Machine-learning estimates, not calculations

Ir(001) in contact with MoO2(100) was studied in ML-estimated r²SCAN+rVV10 (remark: this method has passed no lab check, and failed one on pairs that react), where its interfacial work of separation equals 2.3 J/m^2.
Im-3m V(100) on P21/m HfSe3(10-1) was studied in ML-estimated r²SCAN+rVV10 (remark: this method failed a lab check: work of separation), where its interfacial work of separation equals 3.5 J/m^2.